Machine-learning estimates, not calculations

Calculations on Pmn21 Cu2MgSiSe4(010) on P-62m SrAs(10-10) with ML-r²SCAN+rVV10 yield a work per unit area to separate the interface into two free surfaces of 1 J/m^2.

Calculations on cubic zinc sulfide (110) grown on monoclinic zinc diarsenide (100) with ML-r²SCAN+rVV10 yield a work per unit area to separate the interface into two free surfaces of 0.3 J/m^2.